Estimates for ideal, clean interfaces

Compound; Functional; Work of separation W_sep [J/m²]
hexagonal Re(0001) on top of trigonal PtTe2(0001); estimated r²SCAN+rVV10; 1.83